Estimated by a model fitted to DFT

monoclinic ZrO2 (P21/c, No. 14), migration of the Sc interstitial, singly positive by ML-hybrid DFT (HSE06) -> migration barrier 2.25 eV
monoclinic HfO2, B–vacancy defect pair (B(Hf)–V(O)) by estimated hybrid DFT (HSE06) (remark: shallow levels aren't counted) -> transition level ε(0/−) measured from the VBM 4.39 eV
zincblende SiC, Na–vacancy defect pair (Na(C)–V(Si)) by ML-estimated hybrid DFT (HSE06) (remark: shallow levels aren't counted) -> transition level ε(−/2−) measured from the VBM 2.15 eV
α-Al2O3, Sn–Cu defect pair (Sn(Al)–Cu(i)) by estimated hybrid DFT (HSE06) (remark: shallow levels aren't counted) -> transition level ε(3+/2+) measured from the VBM 2.14 eV
α-quartz SiO2 (P3221, No. 154), migration of the As interstitial, net charge 0 by estimated DFT (r2SCAN) -> migration barrier 0.72 eV